Estimates, from a fitted model

For each compound: ML-estimated elastic constant C12 [GPa]; ML-estimated formation enthalpy per atom [eV per atom]
PdSe0.5Te1.5 = 55, -0.32
VGe2 = 50, -0.17
Ti0.92Hf0.08C = 120, -1.0
Cs2NaInBr6 = 12, -1.7
Cs12Ge3AlF27 = 16, -3.1
AlSe0.96Te0.04 = 28, -0.9
ZnFe2S4 = 62, -0.69
Ni0.9977Ti0.0023 = 150, -0.01
HfCu3 = 100, -0.17
Nb0.39Ti0.61 = 110, -0.03
Cu0.98Rh0.02 = 130, 0.00
S3Pt = 34, -0.31
Mn0.98Ni0.003Mg0.007Ca0.01CO3 = 100, -1.9
K2Br6S = 13, -0.9
Cs6Fe3B2Sb3P4 = 15, -0.45
Be3GaPS7 = 31, -0.9
Zr0.2V2.8Si = 130, -0.48
RhGe3 = 67, -0.25
IrAl2 = 120, -0.8
Ta0.49Nb1.51CoO6 = 130, -2.6
Sn0.97Ge0.06Te = 5.3, -0.30
RuNbV = 170, -0.27
Pr0.7Mn0.3 = 17, -0.05
Li2YbI5 = 7.6, -1.5